Si₀.₇₃Sr₀.₂₂Ti₀.₀₅O₁.₃₆₂N₀.₂₇₉ glass / an ML model of a learned potential / mass density 3.0 g/cm3
AlMgH₅ in #20 / ML-DFT (r2SCAN) / G 38 GPa
Mn₂Li₉B₅O₂₁ in #122 / ML-PBEsol+U (remark: without LO-TO splitting) / top zone-centre optical mode 1232 cm-1
MgSiN₂ in #166 / ML-r²SCAN+rVV10 (remark: without LO-TO splitting) / top zone-centre optical mode 811 cm-1
Zn₃Y₈Ba₇O₂₂ in #156 / ML-DFT (r2SCAN) / predicted E_g 3.5 eV
Cu₃Y₂La₄P₃O₆ in #36 / ML-r²SCAN0 / ε_∞ 7.4
ZrO₂/crystalline IrRu interface / ML-DFT (r2SCAN) (remark: a learned potential made the glass) / W_sep (unrelaxed) 1.6 J/m^2
Ge₅₉S₄₁ glass / ML-r²SCAN+D3 (remark: a learned potential made the glass) / predicted electronic band gap ignoring tail states 1.4 eV
Sc₃BiO₆ in #11 / ML-r²SCAN+rVV10 / m_h 2.4 m0
Be₃HgTe₄ in #215 / ML-DFT (r2SCAN) / average electron effective mass 0.4 m0
ordered Sn₀.₂₅Ge₀.₇₅S in #146, (0001) slab, from the bulk band edges / ML-DFT (r2SCAN) / ionization energy 5.1 eV
Pd3Cu2S3 in Pmmm / ML-DFT (r2SCAN) / plasma frequency ω_p 2.9 eV